Note: every value here is a machine-learned estimate of the named method's result; none was calculated or measured. Some random noise has been added.

The entry for C at an interstitial site at the buried interface of yttrium antimonide (rock salt)-covered germanium (001) (remark: an idealized interface) records the ML-estimated DFT (r2SCAN) interface segregation energy (referenced to the dopant inside the semiconductor, negative if the best interface site attracts it) as -2.1 eV.
[ML-estimated DFT (r2SCAN)] The segregation energy (minimum dopant energy over interface sites minus its energy within the semiconductor) for the N_i defect at the junction of Hf3Ge2 and germanium (110) (remark: an idealized interface) is about -4.10 eV.
Going by ML-estimated hybrid DFT (HSE06), the association energy for neutral pair from neutral constituents (positive if bound) for a nearest-neighbor Zn_{i}–Na_{i} pair in monoclinic gallia should be 0.8 eV.
Method: ML-estimated r²SCAN+rVV10; property: relaxed film-substrate work of separation; structure: the interface between platinum (111) and antifluorite-structured lithium oxide (111) containing Al impurities at 7.9e14 cm⁻² (remark: this method failed a lab check: a work of adhesion's change between two substrates); value: 1.7 J m⁻².
Next is rhombohedral perovskite-structured lanthanum aluminate (10-10) coated with molybdenum (110), with 10.7 atoms/nm² of B at the boundary (remark: not checked against measurements), where ML-estimated DFT (r2SCAN) puts the interfacial work of separation (both surfaces relaxed, impurity retained by the one that binds it more strongly) at about 1.44 J m⁻².
ML-estimated DFT (r2SCAN) | the Zn_Ge substitutional defect at the buried interface of Gd3Si5-covered germanium (111) (remark: an idealized interface) | segregation energy per atom (most stable interface position minus a position inside the semiconductor) | -0.66 eV
For the Li_i defect placed at the a-Y2O3-on-silicon (001) interface (remark: an idealized interface; a learned potential made the glass), the segregation energy (best interface site versus semiconductor bulk, negative values favour pile-up) at the ML-estimated DFT (r2SCAN) level of theory is -1.71 eV.
With exchange and correlation described by ML-estimated hybrid DFT (HSE06), the binding energy (energy released when two neutral defects form a neutral pair) for substitutional Te on the Se site and one Bi atom in place of a host Se atom in adjacent positions in the 1L-WSe2 lattice is 0.46 eV.
As for a single Zn interstitial trapped by a single SeV defect in germanium, the neutral-interstitial binding energy with ML-estimated hybrid DFT (HSE06) comes out at about 4.0 eV.
Method: ML-estimated hybrid DFT (HSE06); property: E$_{b}$ (positive if bound) for neutral pair from neutral constituents; structure: interstitial H next to interstitial Nb in rutile TiO2 (P42/mnm); value: about -0.1 eV.
Entry for the (Cu$_\text{i}$ + Pd$_\text{i}$) complex in Si: ML-estimated hybrid DFT (HSE06) complex binding energy (> 0 is attractive) for neutral pair from neutral constituents = 0.4 eV.
Note that the ML-estimated DFT (r2SCAN) segregation energy per atom (most stable interface position minus a position inside the semiconductor) for a single Sc interstitial at the interface of silicon (001) with an overlayer of Ni5Ga3 (relaxed from COD 1523251) (remark: an idealized interface) is about -2.3 eV.
Method: ML-estimated DFT (r2SCAN); property: segregation energy per atom (most stable interface position minus a position inside the semiconductor); structure: one Cu atom in an interstitial position at an interface site in the MgGa2 (relaxed from COD 1523559)/silicon (111) stack (remark: an idealized interface); value: -1.9 eV.
For the rhodium (001)-on-silicon carbide (10-10) (4H type) interface carrying Mg at a dose of 3.2e14 cm^-2 (remark: this method failed its lab check), the work of adhesion (energy per area to part the interface into relaxed surfaces, leaving the impurity where the energy is lower) at the ML-estimated r²SCAN+rVV10 level of theory is 3.49 J m⁻².
For the Al_i defect located at the SiGe (001)/Er5Si3 boundary (remark: an idealized interface), the segregation energy (minimum dopant energy over interface sites minus its energy within the semiconductor) at the ML-estimated DFT (r2SCAN) level of theory is -2.9 eV.
Turning to Si on Ge's site next to interstitial Ti in alpha-quartz GeO2 (P3121), the ML-estimated hybrid DFT (HSE06) association energy (positive means attraction) for neutral pair from neutral constituents amounts to -0.4 eV.
Next is substitutional S at the plane of contact between tantalum monoboride (relaxed from COD 2310099) and silicon (110) (remark: an idealized interface), where ML-estimated DFT (r2SCAN) puts the bulk-to-interface segregation energy at -2.3 eV.
Turning to the complex formed by aluminum incorporated on the germanium sublattice and the zinc interstitial (Al(Ge)–Zn(i)) in zincblende Si0.5Ge0.5 (F-43m, no. 216, ordered arrangement of the alloy atoms), the ML-estimated hybrid DFT (HSE06) E_bind (neutral pair from neutral constituents, positive means attraction) amounts to 1.2 eV.
